{"compound": "Cs2ZnSn", "space_group": "Cmcm, orthorhombic", "method": "ML-r2SCAN meta-GGA", "estimated minimum direct energy gap [eV]": 0.74}
{"compound": "RbNiPdF5", "space_group": "Imma, orthorhombic", "method": "ML-HSE06 hybrid DFT", "estimated minimum direct energy gap [eV]": 2.94}
{"compound": "Ni16ZrSi15O48", "space_group": "P1, triclinic", "method": "ML-r2SCAN+U", "estimated minimum direct energy gap [eV]": 3.62}
{"compound": "CsRb3Mg2Sn2", "space_group": "Pm", "method": "ML-HSE06 hybrid DFT", "estimated minimum direct energy gap [eV]": 0.63}
{"compound": "CuAs4P2Ru2", "space_group": "P-1, triclinic", "method": "ML-r2SCANh", "estimated minimum direct energy gap [eV]": 1.08}
{"compound": "AgTi6Pa3O20", "space_group": "C2, monoclinic", "method": "ML-HSE06 hybrid DFT", "estimated minimum direct energy gap [eV]": 3.55}
{"compound": "UPbCl6", "space_group": "R-3, rhombohedral", "method": "ML-r2SCAN+rVV10", "estimated minimum direct energy gap [eV]": 1.19}
{"compound": "Lu2AlCrS6", "space_group": "C2/c, monoclinic", "method": "ML-r2SCAN meta-GGA", "estimated minimum direct energy gap [eV]": 1.48}
{"compound": "Rb5SnP3", "space_group": "P21/c, monoclinic", "method": "ML-HSE06 hybrid DFT", "estimated minimum direct energy gap [eV]": 1.55}
{"compound": "Li4CaSc2GeTe4S4", "space_group": "P-42m, tetragonal", "method": "ML-r2SCAN meta-GGA", "estimated minimum direct energy gap [eV]": 0.94}
{"compound": "C10H6I2", "space_group": "Pnma, orthorhombic", "method": "ML-r2SCAN+rVV10", "estimated minimum direct energy gap [eV]": 2.55}
{"compound": "GaHfTaO6", "space_group": "P42nm", "method": "ML-HSE06 hybrid DFT", "estimated minimum direct energy gap [eV]": 4.50}
{"compound": "MgUGa2O7", "space_group": "Pbcm, orthorhombic", "method": "ML-HSE06 hybrid DFT", "estimated minimum direct energy gap [eV]": 3.76}
{"compound": "BSe", "space_group": "P-3m1, trigonal", "method": "ML-HSE06 hybrid DFT", "estimated minimum direct energy gap [eV]": 3.83}
{"compound": "Ac4CuP4O", "space_group": "C2/m, monoclinic", "method": "ML-r2SCAN+rVV10", "estimated minimum direct energy gap [eV]": 0.39}
{"compound": "LiAgInCl4", "space_group": "Cc", "method": "ML-r2SCAN+U+rVV10", "estimated minimum direct energy gap [eV]": 2.50}
{"compound": "Zn3Mn2O7", "space_group": "Cmc21, orthorhombic", "method": "ML-r2SCAN+U", "estimated minimum direct energy gap [eV]": 1.27}
{"compound": "N18H6Ca3O12", "space_group": "C2/c, monoclinic", "method": "ML-HSE06 hybrid DFT", "estimated minimum direct energy gap [eV]": 4.35}
{"compound": "In2SnS4", "space_group": "Pc, monoclinic", "method": "ML-r2SCAN+rVV10", "estimated minimum direct energy gap [eV]": 1.80}
{"compound": "NdYSc2O6", "space_group": "Ibca", "method": "ML-HSE06 hybrid DFT", "remark": "4f levels left out", "estimated minimum direct energy gap [eV]": 5.41}
{"compound": "Na2LiBe2F7", "space_group": "P-421m, tetragonal", "method": "ML-GW (G0W0 from r2SCAN)", "estimated minimum direct energy gap [eV]": 9.52}
{"compound": "AlH5", "space_group": "P2/m, monoclinic", "method": "ML-r2SCAN+rVV10", "estimated minimum direct energy gap [eV]": 3.17}
{"compound": "Al3O3(PO4)", "space_group": "P31m, trigonal", "method": "ML-HSE06 hybrid DFT", "estimated minimum direct energy gap [eV]": 7.28}
{"compound": "Mg2Sc5CuF21", "space_group": "C2/c, monoclinic", "method": "ML-HSE06 hybrid DFT", "estimated minimum direct energy gap [eV]": 5.22}
{"compound": "BaSr2TiO5", "space_group": "P4/ncc, tetragonal", "method": "ML-r2SCAN+U", "estimated minimum direct energy gap [eV]": 3.53}
{"compound": "Co12RuV7O32", "space_group": "P1, triclinic", "method": "ML-HSE06 hybrid DFT", "estimated minimum direct energy gap [eV]": 2.04}
{"compound": "VIn2Cu3O4F12", "space_group": "P1, triclinic", "method": "ML-HSE06 hybrid DFT", "estimated minimum direct energy gap [eV]": 2.26}
{"compound": "RbKSiTeS2", "space_group": "C2/m, monoclinic", "method": "ML-HSE06 hybrid DFT", "estimated minimum direct energy gap [eV]": 2.99}
{"compound": "C8HRbN4O2", "space_group": "P1, triclinic", "method": "ML-HSE06 hybrid DFT", "estimated minimum direct energy gap [eV]": 2.42}
{"compound": "CaLaYPo2Te2", "space_group": "P-1", "method": "ML-r2SCAN+rVV10", "estimated minimum direct energy gap [eV]": 1.35}
{"compound": "K2CdSnTeSeS2", "space_group": "Cc, monoclinic", "method": "ML-r2SCAN meta-GGA", "estimated minimum direct energy gap [eV]": 2.11}
{"compound": "Sr(SH)2", "space_group": "P-3m1", "method": "ML-HSE06 hybrid DFT", "estimated minimum direct energy gap [eV]": 4.74}